Q: What does ML-r²SCAN+SOC give for C14H14Te2 in Cmc21?
A: The valence-band spin splitting Δv is 7.1 meV.

Q: What does ML-r²SCAN+SOC give for BiAgO2 in Immm, no. 71?
A: The valence-band spin splitting Δv is 0.0 meV.

Q: What does ML-r²SCAN+SOC give for Cs2CdAsBr in P1, no. 1?
A: The valence-band spin splitting Δv is 2.0 meV.

Q: What does ML-r²SCAN+SOC give for C16H10Mn4O12S4 in P-1?
A: The valence-band spin splitting Δv is 0.0 meV.

Task: estimate the ML-r²SCAN+SOC result for LaSm3Al4F24 in Fm-3m, no. 225.
Answer: valence-band spin splitting Δv 0.0 meV

Q: What does ML-r²SCAN+SOC give for La3Re3SnO16 in P-1, no. 2?
A: The valence-band spin splitting Δv is 0.0 meV.

Q: What does ML-r²SCAN+SOC give for ZrSnTe3 in Pnma, no. 62?
A: The valence-band spin splitting Δv is 0.0 meV.

Q: What does ML-r²SCAN+SOC give for NaGa4Cl5 in I4/m, no. 87?
A: The valence-band spin splitting Δv is 0.0 meV.

Q: What does ML-r²SCAN+SOC give for Fr2NaSbBr6 in Pnn2, no. 34?
A: The valence-band spin splitting Δv is 9.6 meV.

Task: estimate the ML-r²SCAN+SOC result for Zn2(PO4)F in C2/c.
Answer: valence-band spin splitting Δv 0.0 meV

Q: What does ML-r²SCAN+SOC give for Hf2(PO4)2(TeO4) in Cc?
A: The valence-band spin splitting Δv is 0.5 meV.

Q: What does ML-r²SCAN+SOC give for C18H17ClO2S in P-1, no. 2?
A: The valence-band spin splitting Δv is 0.0 meV.

Q: What does ML-r²SCAN+SOC give for C12H17NO4S in P21, no. 4?
A: The valence-band spin splitting Δv is 0.0 meV.

Task: estimate the ML-r²SCAN+SOC result for Rb6Li6ZrTi2Se12 in I-42m, no. 121.
Answer: valence-band spin splitting Δv 0.1 meV

Task: estimate the ML-r²SCAN+SOC result for CuAl21S32 in P-4m2, no. 115.
Answer: valence-band spin splitting Δv 0.0 meV

Q: What does ML-r²SCAN+SOC give for Be3Cd4HgTe7Se in I-42m, no. 121?
A: The valence-band spin splitting Δv is 0.1 meV.